Estimated by a model fitted to DFT

estimated HSE06 hybrid DFT gives a Sc atom occupying a Zr lattice site adjacent to a vacant Zr site in monoclinic ZrO$_{2}$ (P2$_{1}$/c, no. 14) (remark: shallow levels aren't counted) a trap level E$_{t}$ − E$_{v}$ (5-/3-) of 2.26 eV.